Estimated by a model fitted to DFT

Crystal & Functional & Remark & Result \\
\hline
platinum(001)/platinum silicide (011) (MnP type) & ML-r2SCAN+rVV10 & this method has passed no lab check, and failed one on pairs that react & reversible work per unit area to separate the interface into two free surfaces 4 J/m² \\
β′-NbRu(110)/cubic germanium(111) interface & ML-r2SCAN+rVV10 & this method failed a lab check: work of separation & work per unit area to separate the interface into two free surfaces 3.2 J/m² \\
hexagonal titanium diboride (10$\bar{1}$2)/rock-salt erbium arsenide (100) interface & ML-r2SCAN+rVV10 & - & work per unit area to separate the interface into two free surfaces 2.1 J/m² \\
Fd-3m HfW2(110) on Pm-3m TmTl(100) & ML-r2SCAN+rVV10 & - & work per unit area to separate the interface into two free surfaces 3.5 J/m² \\